# ML estimates for materials that may not exist (not calculations)

Pd(111)/1L PtTe₂ junction / ML-r2SCAN+rVV10 / unrelaxed work of adhesion 1.9 J/m²